Approximate values: calculated results with some random noise added.

For a nitrogen dopant on an oxygen site paired with a nitrogen dopant on an oxygen site in zircon-type hafnium orthosilicate, the approximate HSE06 Ec − ε(+1/0) is 5.09 eV.
If you need the electron Schottky barrier shift ΔφBn for the tin impurity occupying silicon site 3 in plane 3, surrounded by 4 Si, at an amorphous Mo0.33Si0.67 contact on silicon (sample 2), approximate r²SCAN (VASP, unrelaxed) gives -0.21 eV.
Density functional theory with approximate HSE06 puts the migration energy (Em) for three-dimensional transport for vacancy-assisted diffusion of substitutional chlorine on oxygen sites in anatase titania (q=+3) (remark: The r2SCAN search in 96 sites also met a path whose top is at only about 1.5 eV) at 1.58 eV.
The approximate r²SCAN (Ansatz, on VASP's structure) E_seg (bulk → site) for an amorphous Ti0.50(Si,Ge)0.50 contact to Si0.5Ge0.5 (sample 13) with one Ge atom in the film (site 1, coordinated to 5 Ti and 1 Ge) replaced by C is about -0.93 eV.
If you need the reversible work per unit area to separate the interface into two free surfaces for the Ru(0001)–Sn-terminated orthorhombic perovskite-type CaSnO3(010) interface (remark: this method failed a lab check: a work of adhesion's change between two substrates), approximate r²SCAN+rVV10 gives about 2.94 J/m2.
Within the approximate r²SCAN+rVV10 approximation, the energy per unit area required to separate the layers for bilayer RuOCl2 takes the value about 0.33 J/m2.
The approximate HSE06 result for the ε(+3/+1) − Ev of an oxygen vacancy defect paired with a nitrogen dopant on an oxygen site in HfZrO4 (HZO) (No. 7, ordered alloy) (remark: a level of N_O–v_O may be missing) is 1.7 eV.
Approximate HSE06 + spin-orbit coupling VBO (AlAs − In0.4375Al0.5625P) for an AlAs/InxAl1−xP (x = 0.4375) heterostructure on GaAs(001): about 0.29 eV.
We report the approximate HSE06 pair binding energy for neutral pair from neutral constituents (positive = bound) for hydrogen in an interstitial position paired with a carbon dopant on an oxygen site in alpha-aluminum oxide (No. 167) as about 4.73 eV.
Q: What is the approximate r2SCAN E_seg (relative to bulk In0.25Ga0.75N) for As_N at the In0.25Ga0.75N/GaN(0001) interface (2.85×10¹⁴ cm⁻²)? A: about -0.07 eV.
With the approximate r2SCAN functional, the solute segregation energy at the strongest trapping site for Co alloyed with N (T = 750 K) works out to about -1.23 eV.
According to approximate HSE06, the migration energy for two-dimensional diffusion in the (0 0 1) plane for B migration by the interstitial mechanism in AlN (P63mc, wurtzite, charge +3) equals about 0.91 eV.
With exchange and correlation described by approximate HSE06, the Ec − ε(-2/-3) for copper in an interstitial position paired with a carbon dopant on a silicon site in α-quartz silicon dioxide (remark: C_Si–Cu_i(-2) can rearrange into a lower defect; the host may rearrange around C_Si–Cu_i(-2); some electrons of C_Si–Cu_i(-2) may be the host's own; C_Si–Cu_i(-3) can rearrange into a lower defect; the host may rearrange around C_Si–Cu_i(-3); some electrons of C_Si–Cu_i(-3) may be the host's own; C_Si–Cu_i(-3) may not be converged; C_Si–Cu_i can rearrange into a lower defect) is about 0.39 eV.
This section concerns F as an interstitial at the interface of In0.5Ga0.5As on InP(001) (0.72×10¹⁴ per cm²), whose E_seg (relative to bulk InP) in approximate r2SCAN is about -0.07 eV.
The value we adopt for the approximate r2SCAN E_seg (relative to bulk Si0.5Ge0.5) of Zn in place of Ge or Si at the interface of Si0.5Ge0.5 on Ge(001) (0.78×10¹⁴ per cm²) (remark: the alloy is an ordered stand-in) is about -0.4 eV.
In this work, the pair binding energy for neutral pair from neutral constituents (positive = bound) for an oxygen dopant on a nitrogen site paired with a carbon dopant on a nitrogen site in beta-silicon nitride (No. 176) (remark: the host may rearrange around O_N(0)) at the approximate HSE06 level is about 3.0 eV.
Based on approximate r2SCAN, the metastable ε(+2/+1) − Ev for an yttrium dopant on a zirconium site paired with a nitrogen dopant on an oxygen site in zircon (ZrSiO4) (remark: the host may rearrange around N_O–Y_Zr(+1)) is estimated at about 0.13 eV.
According to approximate r²SCAN+rVV10 with HSE06 band edges, the CBO (PtSeS − GaSe) for the 2D heterostructure PtSeS/GaSe equals about -1.24 eV.
